Estimated by a model fitted to DFT

{"compound": "WP₂(010) on NiTiO₃(10-11)", "method": "estimated r2SCAN+rVV10", "remark": "this method failed a lab check: work of separation", "work of separation W_sep [J/m2]": 1.27}
{"compound": "PtCoO₂(01-12) on LaMg₂(110)", "method": "estimated r2SCAN+rVV10", "work of separation W_sep [J/m2]": 3.14}
{"compound": "Pt₂Si(101) on BaAl₂O₄(0001)", "method": "estimated r2SCAN+rVV10", "remark": "this method failed a lab check: work of separation", "work of separation W_sep [J/m2]": 1.22}
{"compound": "P4/nmm CaHBr(001) on I4/mmm Sr3Ti2O7(001)", "method": "estimated r2SCAN+rVV10", "work of separation W_sep [J/m2]": 0.38}
{"compound": "P42/mnm TaO2(110) on F-43m GaP(111)B", "method": "estimated r2SCAN+rVV10", "remark": "this method failed a lab check: work of separation", "work of separation W_sep [J/m2]": 0.75}
{"compound": "TaSi₂(0001) on Co₂Si(101)", "method": "estimated r2SCAN+rVV10", "work of separation W_sep [J/m2]": 4.82}
{"compound": "F-43m BeS(110) on P2/c InTaO4(010)", "method": "estimated r2SCAN+rVV10", "work of separation W_sep [J/m2]": 0.82}
{"compound": "Co₂MnAl(110) on ZnAl₂S₄(110)", "method": "estimated r2SCAN+rVV10", "remark": "this method failed a lab check: work of separation", "work of separation W_sep [J/m2]": 1.42}
{"compound": "cubic GaN(110) on Ca₄As₂O(101)", "method": "estimated r2SCAN+rVV10", "work of separation W_sep [J/m2]": 1.36}
{"compound": "cubic C(110) on CaWO₄(001)", "method": "estimated r2SCAN+rVV10", "work of separation W_sep [J/m2]": 1.44}
{"compound": "NaHF₂(11-20) on CuGaSe₂(110)", "method": "estimated r2SCAN+rVV10", "work of separation W_sep [J/m2]": 0.59}
{"compound": "YAg(100) on CdP₂(100)", "method": "estimated r2SCAN+rVV10", "remark": "this method failed a lab check: work of separation", "work of separation W_sep [J/m2]": 1.95}
{"compound": "Nb₂C(100) on BaBr₂(101)", "method": "estimated r2SCAN+rVV10", "remark": "this method failed a lab check: work of separation", "work of separation W_sep [J/m2]": 1.15}
{"compound": "Sn(101) on InSe(0001) [P6₃/mmc]", "method": "estimated r2SCAN+rVV10", "remark": "this method failed a lab check: work of separation", "work of separation W_sep [J/m2]": 0.32}
{"compound": "Pm-3m AuZn(111) on Fm-3m Au(111)", "method": "estimated r2SCAN+rVV10", "work of separation W_sep [J/m2]": 2.16}
{"compound": "ZnGa₂O₄(111) on Ag₂SeO₄(001)", "method": "estimated r2SCAN+rVV10", "work of separation W_sep [J/m2]": 1.46}
{"compound": "Pt₃Si(110) on Fe(100)", "method": "estimated r2SCAN+rVV10", "work of separation W_sep [J/m2]": 3.96}
{"compound": "TiAl-terminated Ti₃AlN(001) covered by Pb(001)", "method": "estimated r2SCAN+rVV10", "remark": "this method has passed no lab check, and failed one on pairs that react", "work of separation W_sep [J/m2]": 1.51}
{"compound": "P6/mmm ThNi2(0001) on Fm-3m Ni(111)", "method": "estimated r2SCAN+rVV10", "work of separation W_sep [J/m2]": 4.36}
{"compound": "Nb₅Ge₃(211) on TlInS₂(0001)", "method": "estimated r2SCAN+rVV10", "remark": "this method failed a lab check: work of separation", "work of separation W_sep [J/m2]": 1.16}
{"compound": "InS(100) on FeS₂(100)", "method": "estimated r2SCAN+rVV10", "work of separation W_sep [J/m2]": 0.63}
{"compound": "YSi(001) on SrF₂(110)", "method": "estimated r2SCAN+rVV10", "remark": "this method failed a lab check: work of separation", "work of separation W_sep [J/m2]": 0.92}
{"compound": "NbC(001) covered by Sb(0001)", "method": "estimated r2SCAN+rVV10", "remark": "this method has passed no lab check, and failed one on pairs that react", "work of separation W_sep [J/m2]": 0.71}
{"compound": "C2/c BiO2(100) on F-43m ZnS(110)", "method": "estimated r2SCAN+rVV10", "work of separation W_sep [J/m2]": 0.52}